Estimated by a model fitted to DFT

{"compound": "HfO2", "space_group": "Pca21", "system": "Mn interstitial directly beside a single Li atom replacing Hf", "method": "ML-estimated HSE06", "binding energy for all-neutral constituents [eV]": 7.59}
{"compound": "α-Al2O3", "space_group": "R-3c", "system": "P on the Al sublattice with Ca substituting for Al as its nearest neighbour", "method": "estimated HSE06", "binding energy (positive if they attract) (between neutral defects) [eV]": 4.28}
{"compound": "4H-SiC", "system": "complex of Co on the C site and Se replacing a Si atom", "method": "estimated HSE06", "charge-conserving binding energy for Co_C(-1) + Se_Si(+2) → Co_C–Se_Si(+1) [eV]": 2.34}
{"compound": "monoclinic ZrO2", "system": "Se occupying one O site and interstitial O side by side", "method": "ML-estimated HSE06", "binding energy (Fermi level at the host's own trapped hole's level) [eV]": 0.47}
{"compound": "hexagonal GaN", "system": "first-neighbour pair formed by Si on the N sublattice and the Cd_Ga substitutional defect", "method": "ML-HSE06", "binding energy (positive if they attract) (Cd_Ga(-1) + Si_N(+1) → Cd_Ga–Si_N(0)) [eV]": 0.92}
{"compound": "InGaZnO4", "space_group": "P2/m", "system": "substitutional Br on the O site and Hf at a site normally held by Zn on neighbouring sites, an ordered alloy", "method": "ML-predicted HSE06", "binding energy (positive if they attract) (between neutral defects) [eV]": -0.79}
{"compound": "wurtzite AlN", "system": "first-neighbour pair formed by the Mn-on-Al substitution and substitutional Sc on the Al site", "method": "ML-HSE06", "Fermi-level-dependent binding energy at mid-gap [eV]": 0.07}
{"compound": "diamond-cubic Ge", "system": "nearest-neighbour pair of K at an interstitial site and the V_Ge defect", "method": "ML-HSE06", "energy gain upon v_Ge(-4) + K_i(+1) → v_Ge–K_i(-3) [eV]": 1.6}
{"compound": "bulk 2H-MoS2", "system": "single Cl interstitial and Sn on the Mo sublattice side by side", "method": "ML-estimated HSE06", "binding energy of the complex formed via Sn_Mo(-2) + Cl_i(+1) → Sn_Mo–Cl_i(-1) [eV]": 1.34}
{"compound": "β-Ga2O3", "system": "C-on-Ga substitution with a single Ga vacancy as its nearest neighbour", "method": "ML-HSE06", "equilibrium binding energy at the host's own trapped hole's level [eV]": 0.39}
{"compound": "diamond cubic Si", "space_group": "Fd-3m", "system": "palladium at a silicon site paired with an extra, interstitial oxygen atom", "method": "estimated HSE06", "energy gain upon Pd_Si(-1) + O_i(0) → Pd_Si–O_i(-1) [eV]": 0.48}
{"compound": "rutile TiO2", "space_group": "P42/mnm", "system": "nearest-neighbour pair of Sb occupying one Ti site and Hf on the Ti sublattice", "method": "ML-HSE06", "binding energy of the complex formed via Hf_Ti(0) + Sb_Ti(+1) → Hf_Ti–Sb_Ti(+1) [eV]": -0.07}
{"compound": "hexagonal La2O3", "system": "Nb_La substitution next to Sr at a La site", "method": "estimated HSE06", "binding energy, neutral complex from neutral partners [eV]": 3.67}
{"compound": "2H-WSe2", "space_group": "P63/mmc", "system": "substitutional Ga on the Se sublattice next to an In_W substitution", "method": "surrogate HSE06", "energy released by the reaction Ga_Se(0) + In_W(0) → Ga_Se–In_W(0) [eV]": 0.96}
{"compound": "wurtzite ZnO", "system": "interstitial Zn next to interstitial Zn", "method": "ML-estimated HSE06", "complex binding energy with E_F at the conduction band's bottom [eV]": -0.53}
{"compound": "α-quartz SiO2", "system": "nearest-neighbor pair of a potassium interstitial and arsenic in place of one silicon atom", "method": "surrogate HSE06", "binding energy (positive if they attract) (between neutral defects) [eV]": 4.86}
{"compound": "HfZrO4", "space_group": "Pc", "system": "first-neighbour pair formed by an extra Cr atom between lattice sites and W at a site normally held by Hf, an ordered alloy", "method": "ML-HSE06", "fixed-charge binding energy (q = -1) [eV]": 1.05}